Estimates, from a fitted model

# ML-estimated mean atomic volume [Å^3]; ML-estimated shear modulus [GPa]; ML-estimated compression modulus [gigapascals]
K2Ag2Y2Se5 = 26.4, 20, 38
Cs<sub>3</sub>FP<sub>3</sub>Se<sub>9</sub> = 32.2, 6.4, 12
LaRh<sub>2</sub>Sb<sub>2</sub> = 21.1, 44, 110
Co5V3BrO12 (P21/c) = 12.07, 44, 110
AlCaRu = 20.0, 39, 90
TiAl<sub>2</sub>O<sub>4</sub> = 9.65, 90, 190
LiCdSb (P63mc) = 23.8, 22, 41
C<sub>6</sub>H<sub>12</sub>As<sub>3</sub>Cl<sub>2</sub> = 12.62, 5.0, 9
Y<sub>6</sub>Bi<sub>2</sub>Ir = 27.6, 30, 63
Ba<sub>3</sub>S<sub>2</sub>As<sub>4</sub>O<sub>19</sub> = 14.34, 28, 55
Pr<sub>3</sub>Co<sub>29</sub>Cu<sub>4</sub>B<sub>10</sub> = 10.96, 90, 190
NaFePHO<sub>5</sub> = 10.41, 43, 78
SrZnGe = 24.7, 36, 52
Lu<sub>3</sub>Pd<sub>3</sub>Sb<sub>4</sub> = 21.8, 40, 100
Cs2Hg3C24 = 13.14, 58, 90
Sb<sub>3</sub>Se<sub>4</sub> = 27.5, 15, 30
SrTl6Ge7S24 (P21/m) = 25.5, 12, 23
PbGa4Te4S3 (P-3m1) = 28.0, 18, 32
La<sub>6</sub>Br<sub>7</sub> = 31.3, 17, 39
EuSiTe = 28.5, 28, 41
Sr<sub>10</sub>B<sub>7</sub>S<sub>18</sub>Br<sub>2</sub>Cl<sub>3</sub> = 23.5, 18, 38
Er3Ge3O10F = 12.51, 63, 160
HoSbS = 23.4, 40, 78
CsNb<sub>2</sub>AsSe<sub>10</sub> = 27.8, 11, 19
LiNaSb2F8 = 14.66, 14, 26
BaTa<sub>2</sub>O<sub>6</sub> = 13.71, 77, 130
NaTa2PS10 = 23.4, 12, 21
Eu<sub>4</sub>I<sub>2</sub>O<sub>5</sub> = 19.61, 34, 72
K<sub>2</sub>Ga<sub>2</sub>O<sub>3</sub> = 16.97, 26, 53
AlMo<sub>4</sub>Se<sub>8</sub> = 20.2, 41, 90
Ti<sub>2</sub>Al<sub>15</sub>As<sub>3</sub>H<sub>29</sub> = 10.97, 25, 43
H3FeO3 = 8.04, 41, 59